Estimates, from a fitted model

For each compound: ML-estimated optical refractive index; ML-estimated formation enthalpy [eV/at.]; ML-estimated Debye temperature [kelvin]; ML-estimated thermal conductivity [W/(m K)]; ML-estimated volume modulus [GPa]
CeBr$_{2.6}$I$_{0.4}$ is 1.9 -2.2 160 0.71 27.1
Ca$_{2}$Ga$_{6}$Si$_{2}$H$_{4}$O$_{17}$ is 1.7 -2.4 490 2.70 103
Sc$_{8}$CrO$_{13}$Cl is 2.0 -3.6 620 4.21 171
MgTiS$_{3}$ (magnesium titanium sulfide) (R$\bar{3}$c) is 3.2 -1.5 400 1.73 76
HgO$_{0.08}$Cl$_{1.92}$ is 1.9 -0.76 110 0.464 18.6
Ca$_{2}$Tm$_{3}$Tl$_{2}$Cr$_{6}$O$_{21}$ is 2.5 -2.6 470 1.99 179
Ca$_{2}$SrBN$_{3}$ is 2.2 -1.1 360 4.06 79
Sr$_{0.72}$Ca$_{0.28}$FeO$_{2}$ (strontium calcium iron oxide) is 2.2 -2.3 410 2.91 100
NaFeH$_{2}$S$_{2}$O$_{9}$ is 1.7 -1.6 440 2.97 48.7
SiN is 2.1 -1.2 670 101 87
LaMo$_{2}$HO$_{8}$ is 2.0 -2.4 320 2.35 74
Fe$_{0.97}$Co$_{0.08}$Mn$_{0.01}$Ge$_{0.96}$H$_{6}$O$_{6}$ is 1.7 -1.3 510 2.23 71
CaH$_{1.6}$Ag$_{0.4}$O$_{2}$ (P$\bar{3}$m1) is 1.7 -1.9 340 3.94 42.9
Rb2Co2Te3O12 is 1.8 -1.4 310 2.61 63
SrH$_{12}$S$_{6}$Cl$_{2}$ is 1.7 -0.54 220 1.22 13.1
Li$_{3}$GaCo$_{3}$C$_{6}$N$_{8}$ is 1.8 -0.09 350 3.43 45.1